Machine-learning estimates for known or invented materials (not simulated directly)

Al0.3125Ga0.6875P0.6875Sb0.3125/In0.5Ga0.5P on GaSb(001); ML-HSE06 with spin–orbit coupling (remark: this method failed a lab check); hole barrier from the first layer into the second 0.33 eV
interface of Ga₀.₄₃₇₅In₀.₅₆₂₅As with Cd₀.₆₂₅Zn₀.₃₇₅Se, (001) orientation, at the in-plane lattice constant of InP; ML-HSE06 with spin–orbit coupling (remark: this method failed a lab check); hole barrier from the first layer into the second 0.81 eV
interface of In₀.₇₅Ga₀.₂₅As₀.₁₈₇₅P₀.₈₁₂₅ with Al₀.₁₈₇₅Ga₀.₈₁₂₅As₀.₁₂₅Sb₀.₈₇₅, (001) orientation, at the in-plane lattice constant of AlAs₀.₂₅Sb₀.₇₅; ML-HSE06 with spin–orbit coupling (remark: this method failed a lab check); hole barrier from the first layer into the second -0.62 eV
ZnO/In0.0625Al0.9375N on ZnO(10−10); ML-HSE06 with spin–orbit coupling (remark: this method failed a lab check); hole barrier from the first layer into the second 0.50 eV
interface of GaSb₀.₄₃₇₅As₀.₅₆₂₅ with GaSb₀.₂₅As₀.₇₅, (001) orientation, at the in-plane lattice constant of GaAs; ML-HSE06 with spin–orbit coupling (remark: this method failed a lab check); hole barrier from the first layer into the second 0.20 eV
interface of InP₀.₃₇₅As₀.₆₂₅ with In₀.₂₅Al₀.₇₅As₀.₇₅P₀.₂₅, (001) orientation, at the in-plane lattice constant of InP; ML-HSE06 with spin–orbit coupling (remark: this method failed a lab check); hole barrier from the first layer into the second 0.30 eV
MgS/In0.5625Ga0.4375As0.125P0.875 on GaAs(001); ML-HSE06 with spin–orbit coupling (remark: this method failed a lab check); hole barrier from the first layer into the second -2.17 eV
interface of GaSb₀.₆₂₅P₀.₃₇₅ with ZnSe₀.₇₅S₀.₂₅, (001) orientation, at the in-plane lattice constant of GaAs; ML-HSE06 with spin–orbit coupling (remark: this method failed a lab check); hole barrier from the first layer into the second 1.65 eV
interface of Ga₀.₃₁₂₅Al₀.₆₈₇₅As with GaAs, (110) orientation, at the in-plane lattice constant of GaAs₀.₈₁₂₅P₀.₁₈₇₅; ML-HSE06 with spin–orbit coupling (remark: this method failed a lab check); hole barrier from the first layer into the second -0.39 eV
In0.625Ga0.375As0.9375Sb0.0625/In0.125Al0.875Sb on InP(110); ML-HSE06 with spin–orbit coupling (remark: this method failed a lab check); hole barrier from the first layer into the second -0.45 eV
interface of MgTe₀.₀₆₂₅Se₀.₉₃₇₅ with Al₀.₁₂₅Ga₀.₈₇₅As₀.₁₈₇₅P₀.₈₁₂₅, (110) orientation, at the in-plane lattice constant of InP; ML-HSE06 with spin–orbit coupling (remark: this method failed a lab check); hole barrier from the first layer into the second -1.41 eV
interface of Si₀.₈₁₂₅Ge₀.₁₂₅Sn₀.₀₆₂₅ with Sn₀.₁₂₅Si₀.₈₇₅, (110) orientation, at the in-plane lattice constant of Si₀.₇₁₈₇₅Ge₀.₂₈₁₂₅; ML-HSE06 with spin–orbit coupling (remark: this method failed a lab check); hole barrier from the first layer into the second -0.12 eV
interface of AlSb₀.₂₅P₀.₇₅ with Ga₀.₆₈₇₅Al₀.₃₁₂₅As, (001) orientation, at the in-plane lattice constant of Zn₀.₆₂₅Mg₀.₃₇₅Se; ML-HSE06 with spin–orbit coupling (remark: this method failed a lab check); hole barrier from the first layer into the second -0.16 eV
AlAs0.125Sb0.875/Al0.3125Ga0.6875As0.25Sb0.75 on GaSb(001); ML-HSE06 with spin–orbit coupling (remark: this method failed a lab check); hole barrier from the first layer into the second -0.32 eV
MgS0.3125Se0.6875/In0.875Al0.125P on GaP0.375Sb0.625(001); ML-HSE06 with spin–orbit coupling (remark: this method failed a lab check); hole barrier from the first layer into the second -1.44 eV
In0.6875Al0.3125As/In0.5Al0.375Ga0.125As on In0.25Al0.75Sb(001); ML-HSE06 with spin–orbit coupling (remark: this method failed a lab check); hole barrier from the first layer into the second -0.03 eV
interface of AlP₀.₄₃₇₅As₀.₅₆₂₅ with Zn₀.₆₂₅Hg₀.₃₇₅S, (001) orientation, at the in-plane lattice constant of GaSb; ML-HSE06 with spin–orbit coupling (remark: this method failed a lab check); hole barrier from the first layer into the second 0.39 eV
interface of Ga₀.₃₁₂₅Al₀.₆₈₇₅As with GaSb₀.₃₁₂₅As₀.₆₈₇₅, (110) orientation, at the in-plane lattice constant of Ge; ML-HSE06 with spin–orbit coupling (remark: this method failed a lab check); hole barrier from the first layer into the second -0.90 eV
interface of Al₀.₁₈₇₅In₀.₈₁₂₅P with Al₀.₆₂₅Ga₀.₃₇₅As₀.₇₅Sb₀.₂₅, (110) orientation, at the in-plane lattice constant of Ge; ML-HSE06 with spin–orbit coupling (remark: this method failed a lab check); hole barrier from the first layer into the second -0.55 eV
interface of Al₀.₈₁₂₅In₀.₁₈₇₅As with Al₀.₉₃₇₅In₀.₀₆₂₅P, (110) orientation, at the in-plane lattice constant of Ge; ML-HSE06 with spin–orbit coupling (remark: this method failed a lab check); hole barrier from the first layer into the second 0.55 eV
In0.5Al0.5As0.9375P0.0625/In0.8125Al0.1875As on InP(110); ML-HSE06 with spin–orbit coupling (remark: this method failed a lab check); hole barrier from the first layer into the second -0.31 eV
Al0.875Ga0.125As/In0.6875Al0.3125P on InP(001); ML-HSE06 with spin–orbit coupling (remark: this method failed a lab check); hole barrier from the first layer into the second 0.20 eV
interface of Cd₀.₅₆₂₅Zn₀.₄₃₇₅Se with Zn₀.₈₇₅Cd₀.₁₂₅S₀.₆₂₅Te₀.₃₇₅, (001) orientation, at the in-plane lattice constant of GaAs; ML-HSE06 with spin–orbit coupling (remark: this method failed a lab check); hole barrier from the first layer into the second -0.34 eV
interface of Ga₀.₆₈₇₅Al₀.₃₁₂₅N with In₀.₀₆₂₅Al₀.₆₈₇₅Ga₀.₂₅N, (101̄0) orientation, at the in-plane lattice constant of Al₀.₅₆₂₅Ga₀.₄₃₇₅N; ML-HSE06 with spin–orbit coupling (remark: this method failed a lab check); hole barrier from the first layer into the second 0.20 eV